- GaAsO4 (P3121), carbon dopant on an arsenic site (C(As)): ML-HSE06 (remark: further charges may be stable) charge-state transition level (0/−) referenced to the VBM 2.1 eV